Estimated by a model fitted to DFT

## P3221 SiO2(10-10) on Pcca BiGaO3(100)
surrogate r2SCAN+rVV10 results
work of separation per unit area: 3 J/m^2

## I4/mcm Nb5Ge3(101) on Pna21 MgGeN2(010)
surrogate r2SCAN+rVV10 results
remark: this method failed a lab check: work of separation
work of separation per unit area: 2.7 J/m^2

## cubic PrB6(111) covered by cubic YAg(111)
surrogate r2SCAN+rVV10 results
work of separation per unit area: 2.1 J/m^2

## tetragonal Mo2B(211) covered by hexagonal Hf5Si3(10-10)
surrogate r2SCAN+rVV10 results
work of separation per unit area: 4.5 J/m^2

## cubic Pd(100) covered by hexagonal Co(0001)
surrogate r2SCAN+rVV10 results
work of separation per unit area: 3.8 J/m^2

## tetragonal SnF4(001) covered by orthorhombic RuB2(110)
surrogate r2SCAN+rVV10 results
remark: this method failed a lab check: work of separation
work of separation per unit area: 0.8 J/m^2

## cubic Nb3Al2C(110) covered by cubic NiAl(110)
surrogate r2SCAN+rVV10 results
work of separation per unit area: 3.2 J/m^2

## trigonal MgO2H2(0001) covered by hexagonal CdS(0001)A
surrogate r2SCAN+rVV10 results
work of separation per unit area: 0.3 J/m^2